{"formula": "rhombohedral indium borate (10-11) deposited on orthorhombic CaPtO3 (001)", "xc": "ML-r2SCAN+rVV10", "remark": "this method failed a lab check", "interface separation energy [J m⁻²]": 1.71}
{"formula": "BiP2S7Tl2", "sg": "C2/c", "xc": "ML-r2SCAN+rVV10", "average linear thermal expansion coefficient at 300 K [ppm/K]": 19.2}
{"formula": "lead (001)/Hf-terminated hafnium diboride (0001) interface", "xc": "ML-r2SCAN+rVV10", "remark": "this method failed a lab check", "work of interfacial separation per unit area [J m⁻²]": 2.52}
{"formula": "C13H16AgBrN2", "sg": "P-1", "xc": "ML-r2SCAN+rVV10", "formation energy from the elements [eV atom⁻¹]": -0.07}
{"formula": "EuGe15O48Ti16", "sg": "R3", "xc": "ML-r2SCAN+U", "remark": "without LO-TO splitting", "highest Γ-point phonon frequency [1/cm]": 781}
{"formula": "Ag9Cs2Pt4Rh2Te30", "sg": "P-31m", "xc": "ML-DFT (r2SCAN)", "formation energy from the elements [eV atom⁻¹]": -0.30}
{"formula": "GaSr4Zn", "sg": "P4/mmm", "case": "neutral missing Sr atom (v_Sr), strontium-rich environment", "xc": "ML-DFT (r2SCAN)", "E_f [eV]": 1.25}
{"formula": "tetragonal Ir3Si (001)/rhombohedral lanthanum aluminate (01-12)", "xc": "ML-r2SCAN+rVV10 with HSE06 band edges", "remark": "this method failed a lab check", "n-SBH [eV]": 2.77}